Estimates, from a fitted model

Columns: ML-estimated thermal conductivity k [W/(cm K)]; ML-estimated atomic volume [Å³]
MnITe3: 0.0089 32.6
LiBiSeO: 0.0107 18.09
Lu2Tm2Er2Ge6O21: 0.0322 13.07
KNaHoTaO5: 0.0172 14.68
BaAl2GeSe6: 0.0069 26.6
Sc3Al5O12: 0.108 9.92
NbPb4: 0.065 26.7
Sr2O3: 0.0275 15.43
Ba0.75Ca0.25Fe2S2.76Se0.2: 0.0144 21.6
Cs2PbO2: 0.0078 27.9
NaPSe: 0.0149 24.3
Na3Eu3Al2Sb4As: 0.0135 28.8
Ga3Si2Te6: 0.0153 29.9
Nb0.885BO: 0.276 9.91
PbCl1.4Br0.6: 0.00477 26.9
ErCd4Fe3O10: 0.0347 12.16
K2Tb2W2MoO13: 0.0180 14.30
TlAg9Se5: 0.00194 21.7
Cd0.6Mg0.4PHO3: 0.0170 11.90
Rb5Fe2S5: 0.0112 29.9
ReAg2H2O4: 0.0102 12.85
Ca4ErGa3O10: 0.0258 13.67
LiLu(SO4)2 [C2/c]: 0.0257 11.98
Sr2Co12P7: 0.0348 12.75